compound; space group; method; result
BaLiAuGeSe4; No. 136; ML-r²SCAN and r²SCAN+rVV10; ionic dielectric constant 4.60
I41/amd HfSiO4(100) on a Fd-3m Bi2Sn2O7(110) substrate; -; ML-r²SCAN+rVV10; interface dipole (ID) 0.97 eV